Surrogate-model predictions for materials that may not exist (not simulated directly):

When tetragonal Ra7SrMn5Fe35Si24 (P4/mmm) is calculated with ML-r2SCAN, the plasma frequency is 1.75 eV.
We ran ML-r2SCAN on orthorhombic Ca2Rh3 (Immm) and found that its plasma frequency is 4.56 eV.
When hexagonal ZrNi3 (P6_3/mmc) is calculated with ML-r2SCAN, the plasma frequency is 2.46 eV.
We ran ML-r2SCAN on orthorhombic CaTi4Ni (Pmma) and found that its plasma frequency is 2.14 eV.
We ran ML-r2SCAN+U+rVV10 on monoclinic VSbF2 (C2/m) and found that its plasma frequency is 5.80 eV.
When Ca3AgIn2 (P4/mmm) is calculated with ML-r2SCAN, the plasma frequency is 5.56 eV.
We ran ML-r2SCAN on cubic La7Al12Os3Pt (Im-3m) and found that its plasma frequency is 2.11 eV.
When trigonal Ir5PdAl6 (P321) is calculated with ML-r2SCAN, the plasma frequency is 4.30 eV.